Estimated by a model fitted to DFT

## ceria (CeO2) in Fm-3m, nearest-neighbor pair of an O vacancy and a Si_O substitution
ML-estimated HSE06 results
binding energy of the +6 complex: -0.12 eV

## zinc-blende GaSb in F-43m, substitutional Ag on the Ga sublattice next to Mg replacing a Ga atom
estimated HSE06 results
fixed-charge binding energy for Ag_Ga(0) + Mg_Ga(-1) → Ag_Ga–Mg_Ga(-1): 0.06 eV

## romarchite (SnO), In replacing a Sn atom next to a Mn interstitial
ML-estimated HSE06 results
fixed-charge binding energy for In_Sn(-1) + Mn_i(+2) → In_Sn–Mn_i(+1): 0.73 eV

## diamond-cubic Ge in Fd-3m, one Co atom in an interstitial position next to Bi at a site normally held by Ge
ML-HSE06 results
defect-pair binding energy for Bi_Ge(+1) + Co_i(+1) → Bi_Ge–Co_i(+2): -0.34 eV

## 4H-SiC, P_C-Li_i pair
ML-predicted HSE06 results
binding energy at E_F = mid-gap: -0.28 eV

## β-Ga2O3, B_Ga-O_i pair
surrogate HSE06 results
association energy for B_Ga(0) + O_i(-2) → B_Ga–O_i(-2): 0.63 eV

## h-BN, first-neighbour pair formed by Y substituting for B and the Zr-on-B substitution
ML-HSE06 results
binding energy (positive if they attract) (Y_B(0) + Zr_B(0) → Y_B–Zr_B(0)): 0.92 eV

## zircon-type HfSiO4, one Sr atom in place of a host Si atom immediately neighbouring a vacancy left by a missing Hf atom
surrogate HSE06 results
defect-pair binding energy for Sr_Si(+1) + v_Hf(0) → Sr_Si–v_Hf(+1): 3.88 eV